Machine-learning estimates, not calculations

ML-r2SCAN+rVV10 predicts that InSe(0001) (R3m) on top of AlInP2(100) (P-4m2) [zincblende (110)] has a separation work of 0.21 J m-2.

ML-r2SCAN+rVV10 gives MoO2(100) (P4_2/mnm) on top of Ba3Nb2O8(01-12) (R-3m) (remark: this method failed a lab check: work of separation) a separation work of 0.81 J m-2.

ML-r2SCAN+rVV10 gives Co(100) (Fm-3m) on top of Si(100) (Fd-3m) (remark: this method failed a lab check: work of separation) a separation work of 3.48 J m-2.

ML-r2SCAN+rVV10 predicts that Mg(0001) (P6_3/mmc) on top of ZnAs(010) (Pbca) (remark: this method failed a lab check: work of separation) has a separation work of 1.25 J m-2.

ML-r2SCAN+rVV10 predicts that Hf3Ge2(110) (P4/mbm) on top of RuTe2(110) (Pa-3) (remark: this method failed a lab check: work of separation) has a separation work of 2.97 J m-2.

ML-r2SCAN+rVV10 gives Ru2Si(010) (Pnma) on top of Ti2GaC(0001) (P6_3/mmc) a separation work of 5.44 J m-2.

ML-r2SCAN+rVV10 predicts that Pt2Si(112) (I4/mmm) on top of LaOF(101) (P4/nmm) (remark: this method failed a lab check: work of separation) has a separation work of 1 J m-2.

ML-r2SCAN+rVV10 gives TaB(111) (Cmcm) on top of Zr2InN(0001) (P6_3/mmc) a separation work of 4.72 J m-2.

ML-r2SCAN+rVV10 predicts that TiRu(100) (Pm-3m) on top of Ba3TiS5(001) (I4/mcm) (remark: this method failed a lab check: work of separation) has a separation work of 1.37 J m-2.

ML-r2SCAN+rVV10 predicts that Fm-3m La(110) on P42/mnm NiF2(110) (remark: this method failed a lab check: work of separation) has a separation work of 1.11 J m-2.

ML-r2SCAN+rVV10 predicts that Im-3m Mo(111) on Pm-3m AuZn(110) has a separation work of 3.46 J m-2.

ML-r2SCAN+rVV10 predicts that SiTe2(0001) (P-3m1) on top of Ag2F(01-11) (P-3m1) has a separation work of 0.78 J m-2.

ML-r2SCAN+rVV10 predicts that Nb3Al2C(110) (P4_132) on top of ZnAl2S4(110) (Fd-3m) (remark: this method failed a lab check: work of separation) has a separation work of 2.17 J m-2.

ML-r2SCAN+rVV10 gives Ti2N(110) (P4_2/mnm) on top of HfRu(100) (Pm-3m) a separation work of 4.81 J m-2.

ML-r2SCAN+rVV10 gives ThP(100) (Fm-3m) on top of WSe2(0001) (P6_3/mmc) (remark: this method failed a lab check: work of separation) a separation work of 0.65 J m-2.

ML-r2SCAN+rVV10 gives ScNi2(100) (Fd-3m) on top of ZnS(100) (F-43m) (remark: this method failed a lab check: work of separation) a separation work of 2.12 J m-2.